{"compound": "MnLi₄Pa", "space_group": "C2/m", "method": "ML-r2SCAN meta-GGA", "formation energy from the elements [eV per atom]": 0.11}